Rb$_{2}$ScHoO$_{4}$ (space group P-3m1)
functional: ML-DFT (r2SCAN)
hole effective mass: 2.8 m₀

ZnBeS$_{2}$ (space group R3m)
functional: ML-HSE06 with spin-orbit coupling
predicted E$_{g}$: 3.8 eV

a-Ge$_{27}$As$_{14}$S$_{51}$Se$_{8}$
functional: an ML model of a learned potential
ρ: 3.1 g/cm3

Ce$_{4}$Te$_{3}$ (space group I-43d), tellurium–cerium anti-site defect pair, charge: 0
functional: ML-r2SCAN+rVV10
ΔE for site exchange of a nearby atom pair: 4.1 eV

Eu$_{2}$F$_{5}$ (space group C2/c)
functional: ML-DFT (r2SCAN)
shear modulus G: 37 GPa

PdTe2S2 (space group P-1)
functional: ML-hybrid DFT (HSE06)
predicted E$_{g}$: 0.0 eV

Al with Ga in solid solution (750 K)
functional: ML-DFT (r2SCAN)
free energy of grain boundary segregation: -0.2 eV

amorphous 70.2In$_{2}$O$_{3}$·24.6SnO$_{2}$·5.3Ga$_{2}$O$_{3}$
functional: ML-r2SCAN+rVV10
remark: a learned potential made the glass
Young's modulus E: 112 GPa